# Estimates from a network trained on simulations for real and hypothetical materials

Task: estimate the ML-r2SCAN+rVV10 result for a Cd (0001)/fluorite-structured BaF2 (110) stack (remark: this method failed a lab check).
Answer: work of separation 0.36 J/m²

Task: estimate the ML-r2SCAN+rVV10 result for a Pd (111)/TiAl-terminated antiperovskite-structured Ti3AlN (111) stack (remark: this method failed a lab check).
Answer: work of separation 5.52 J/m²

Task: estimate the ML-r2SCAN+rVV10 result for a CuZn (110)/ζ-Fe2N-structured W2C (101) stack (remark: this method failed a lab check).
Answer: work of separation 3.18 J/m²

Q: What does ML-r2SCAN+rVV10 give for Pt(111) on Ta-ended TaN(10−12) (tungsten carbide structure) (remark: this method failed a lab check)?
A: The work of separation is 5.33 J/m².